Machine-learning estimates for real and hypothetical materials (not calculations)

We ran ML-HSE06 hybrid DFT on C6O3N6 [P21] and found that its ε_s is 3.6. When hexagonal AlSb(11-21) surface [P6_3mc, no. 186] (from the bulk band edges) is calculated with ML-r2SCAN+rVV10, the VBM depth below vacuum is 5.0 eV. We ran ML-r2SCAN meta-GGA on a single yttrium impurity atom in hexagonal Re [P6_3/mmc, no. 194] and found that its solution enthalpy referenced to the pure solute element is 2.7 eV. We ran ML-r2SCAN meta-GGA on orthorhombic Al4Er3IrNi6Pt4 [Immm, no. 71] and found that its incompressibility is 166 GPa. We ran ML-r2SCAN with hybrid band edges on the amorphous La2Sn2O7–4H-SiC interface (remark: a learned potential made the glass; this method failed a lab check) and found that its conduction band offset (La2Sn2O7 relative to 4H-SiC) is -0.9 eV. We ran ML-HSE06 hybrid DFT on SrAg2Te2 [Cmce] and found that its estimated electronic band gap is 1.5 eV. We ran ML-r2SCAN meta-GGA on a crystalline Ir3Tc gate on amorphous Al2O3 (remark: a learned potential made the glass) and found that its W_sep (unrelaxed) is 1.5 J/m^2. When tetragonal AsInPt6(110) surface [P4/mmm, no. 123] is calculated with an ML model of the study of adsorption in HSE06 (starting from r2SCAN's structures), the oxygen adsorption energy calculated with the HSE06 hybrid functional is 1.5 eV. We ran ML-DD-RSH-CAM on the phosphorus vacancy (V_{P}) in monoclinic AsP3Si2Zn2 [C2, no. 5] (remark: further charges may be stable) and found that its (+/0) level relative to the valence band maximum is 0.9 eV. We ran ML-DFT (PBEsol) on trigonal Cr3NiSb4 [P-3m1, no. 164] and found that its incompressibility is 101 GPa. When N on Se's site in HgZnSe2 [Pna21] is calculated with ML-r2SCAN+rVV10 with HSE06 band edges (remark: further charges may be stable), the (0/−) level relative to the valence band maximum is 0.0 eV. When amorphous B50Si40Al10 oxynitride with 65% N is calculated with ML-r2SCAN+rVV10 (remark: a learned potential made the glass), the ΔE_f is -1.6 eV per atom. We ran ML-r2SCAN+rVV10 with HSE06 band edges on PbZrO3(001) on Cs2SnCl6(100) and found that its valence-band offset (PbZrO3 minus Cs2SnCl6) is 2.0 eV. When cubic Ba4GaRh [F-43m, no. 216] is calculated with ML-r2SCAN+rVV10, the plasma energy is 1.3 eV. We ran ML-r2SCAN meta-GGA on rhombohedral AlO6Pr3 [R-3, no. 148] and found that its mean κ_lat at 300 K with no phonon–isotope scattering (r2SCAN phonon BTE) is 5 W m⁻¹ K⁻¹. We ran ML-HSE06 hybrid DFT on Na2PdF4 [P4/mmm] and found that its ion-clamped dielectric constant is 2.2. When tetragonal GaScSr [P4/nmm, no. 129] is calculated with ML-r2SCAN meta-GGA, the mean linear CTE at 300 K is 13 ppm/°C. When the neutral oxygen vacancy (V_{O}) in triclinic La2N8O13Sc3Ta7 [P-1, no. 2] (oxygen-rich environment) is calculated with ML-r2SCAN meta-GGA, the formation enthalpy is 5.8 eV. When the interface of In0.8125Al0.1875As0.4375P0.5625 with SiSn (Sn fraction 0.03125) on a (110) GaAs substrate is calculated with ML-HSE06 with spin–orbit coupling (remark: this method failed a lab check), the valence-band offset (In0.8125Al0.1875As0.4375P0.5625 minus Si0.96875Sn0.03125) is 0.0 eV. When monolayer α-In2Se3 (octahedral In down) on Au(111) is calculated with ML-r2SCAN+rVV10, the W_ad (unrelaxed) is 0.7 J/m^2. When amorphous Mg0.64Zr0.13Si0.12Ge0.11O1.36 is calculated with ML-r2SCAN meta-GGA (remark: a learned potential made the glass), the static dielectric constant ε_0 is 11. We ran ML-r2SCAN meta-GGA on Ba5AuTa24O66 [C2] and found that its mean κ_lat at 300 K with no phonon–isotope scattering (r2SCAN phonon BTE) is 1.9 W m⁻¹ K⁻¹. We ran ML-HSE06 hybrid DFT on orthorhombic AsO4PbRb [Pnma, no. 62] and found that its estimated electronic band gap is 4.9 eV. We ran ML-r2SCAN meta-GGA on tetragonal NiPd2Zr(110) surface [P4/mmm, no. 123] and found that its γ_surf is 2.1 J/m^2.